ZnGeSiO5(010) (P-1) was studied in an ML model of the study of adsorption in HSE06 (starting from r2SCAN's structures), where its F adsorption energy (HSE06) equals 1.99 eV.
MgZn on amorphous ZrO2 with 4.5 O/nm² between them was studied in ML-DFT-r2SCAN (remark: a learned potential made the glass), where its unrelaxed work of separation equals 3.64 J/m^2.
RuTe2O6(0001) (P-31m) was studied in ML-r2SCAN+rVV10, where its γ_surf equals 0.24 J/m^2.
tetragonal MnF2(100)/rhombohedral Al4C3(0001) was studied in ML-r2SCAN+rVV10 with HSE06 band edges, where its VBM of MnF2 relative to Al4C3 equals -2.04 eV.
Within ML-r2SCAN+rVV10 with HSE06 band edges, post-perovskite CaPtO3(110)/hexagonal Si3N4(11-20) is found to have a VBM of CaPtO3 relative to Si3N4 of 0.43 eV.
Within ML-DFT-r2SCAN, a-Al15.8Y9.2Si6.6Ta5.1O63.4 (remark: a learned potential made the glass) is found to have a form. energy of -3.24 eV atom⁻¹.
AuGa2 on an AlSb(001) substrate was studied in ML-DFT-r2SCAN, where its energy per unit interface area equals 0.47 J/m^2.
ordered K3Cd3Te4.5Se0.5 (C2/m) was studied in ML-r2SCAN+rVV10, where its m_e* equals 0.29 m₀.